Surrogate-model predictions

According to ML-r²SCAN+rVV10, the WC-type zirconium monotelluride (11-20)/fcc rhodium (100) interface has a work of separation of 3.46 J/m².
According to ML-r²SCAN+rVV10, the tetragonal Mn2Au (001)/orthorhombic Ti3B4 (001) interface has a work of separation of 3.35 J/m².
At the ML-r²SCAN+rVV10 level, Ru-terminated ruthenium monosilicide (111) (caesium chloride type) covered by scandium (0001) (remark: this method has passed no lab check, and failed one on pairs that react) shows a work of separation of 4.28 J/m².
At the ML-r²SCAN+rVV10 level, the cubic iridium (110)/pyrite cobalt disulfide (100) interface shows a work of separation of 2.74 J/m².
At the ML-r²SCAN+rVV10 level, the orthorhombic Y4C5 (010)/CsCl-type TbZn (110) interface shows a work of separation of 2.44 J/m².
At the ML-r²SCAN+rVV10 level, the cubic SrTl (111)/monoclinic nickel phosphorus trisulfide (001) interface (remark: this method failed a lab check: work of separation) shows a work of separation of 1 J/m².
According to ML-r²SCAN+rVV10, the hexagonal tantalum diboride (10-11)/hexagonal SrAgP (0001) interface (remark: this method failed a lab check: work of separation) has a work of separation of 1.53 J/m².
At the ML-r²SCAN+rVV10 level, the cubic germanium telluride (110)/orthorhombic Si2CN4 (100) interface shows a work of separation of 0.62 J/m².
According to ML-r²SCAN+rVV10, the orthorhombic platinum silicide (101)/fcc copper (111) interface has a work of separation of 3.01 J/m².
According to ML-r²SCAN+rVV10, the trigonal tantalum hemicarbide (0001)/orthorhombic Ti6Ge5 (010) interface has a work of separation of 4.27 J/m².
At the ML-r²SCAN+rVV10 level, the hexagonal molybdenum mononitride (10-10)/monoclinic Sr2Ru3O10 (10-1) interface shows a work of separation of 3.59 J/m².
At the ML-r²SCAN+rVV10 level, the cubic iron rhodium (100)/monoclinic zirconia (110) interface (remark: this method failed a lab check: work of separation) shows a work of separation of 1.69 J/m².